ML-r2SCAN+rVV10 gives Sr2PtSn2 (C2/m, monoclinic) an Im ε_inter at ħω = 3 eV of 9.9.